All results below come from a machine-learned surrogate that estimates what the named method would give; none is a calculation or measurement. Some random noise has been added.

Our ML-estimated HSE06 estimate of the complex binding energy (neutral defects, positive means attraction) for the v_{Si}-Pd_{Si} complex in zinc-blende SiGe (ordered alloy) is 2.3 eV.
ML-estimated HSE06 predicts the complex binding energy (positive = bound) for neutral pair from neutral constituents for Fe(i)-Cu(Si) in zinc-blende Si0.5Ge0.5 (long-range-ordered alloy) to be about 1.79 eV.
Estimated association energy (neutral defects, isolated defects minus complex) for a substitutional silicon atom complexed with a substitutional aluminum atom (Si(Ge)–Al(Ge)) in germanium (ML-estimated HSE06): about -0.02 eV.
System: a defect pair of the oxygen interstitial and a magnesium dopant on a germanium site in zinc-blende SiGe (modeled as an ordered alloy); functional: ML-estimated HSE06; binding energy of the complex (isolated defects minus complex) for neutral defects: 1.75 eV.
The ML-estimated HSE06 functional places the trap binding energy (last interstitial only, all species neutral, positive if trapped) for the defect in germanium (Ge) made by adding an interstitial Cu atom to a monovacancy with one Sb substituted in its first shell at 3.44 eV.
When a pair made of a vanadium interstitial defect and a zinc interstitial defect in zinc blende SiGe (compositionally ordered alloy) is treated with ML-estimated HSE06, the complex binding energy for neutral pair from neutral constituents (positive if bound) is 1.0 eV.
With ML-estimated HSE06, the interstitial trapping energy for the complex formed when interstitial Pt joins a vacancy with four As on neighbouring lattice sites in Ge (remark: all defects neutral) is 2.4 eV.
The table lists the ML-estimated HSE06 E_b (> 0 is attractive) for neutral defects for Ca on Ge's site next to Cr on Si's site in zinc-blende SiGe (F-43m, an ordered alloy) as 2.7 eV.
Density functional theory with ML-estimated HSE06 puts the pairing energy (neutral pair from neutral constituents, isolated defects minus complex) for substitutional nitrogen paired with the nitrogen interstitial in α-germanium at 2.0 eV.
With the ML-estimated HSE06 functional, the binding energy of the complex (positive = bound) for neutral defects for vanadium on Si's site next to Zn on Si's site in diamond cubic Si (Fd-3m) works out to about 1.3 eV.
If ML-estimated HSE06 is used for a vacancy with two S and two Ge on neighbouring lattice sites in diamond cubic elemental silicon, the resulting total binding energy (fully separated minus clustered, neutral charge states throughout) is 6.7 eV.
Entry for silicon-I containing interstitial Al attached to a dopant-vacancy complex of composition Ge4V: ML-estimated HSE06 neutral-interstitial binding energy = 5.8 eV.
Note on a defect pair of a Mn substitutional and Zr at an interstitial site in Si: binding energy Eb (positive if bound) for neutral pair from neutral constituents with ML-estimated HSE06 is 2.34 eV.
Using ML-estimated HSE06, we find that the interstitial trapping energy for the Cr interstitial held at the vacancy-dopant cluster GaV in diamond-cubic Ge (Fd-3m) (remark: all defects neutral) is about 3.31 eV.
Method: ML-estimated HSE06; property: interstitial trapping energy; structure: an interstitial Na atom added to a vacant site bordered by one Te in substitutional positions in diamond-cubic Ge (remark: all defects neutral); value: 1.8 eV.
Here the binding energy Eb (neutral defects, energy cost of separating the pair) for the (Mn_i–O_Si) defect complex in Si is given by ML-estimated HSE06 as 2.1 eV.
